Typical value at room temperature, ML-estimated Debye temperature of Ta4FeSb8: 290 K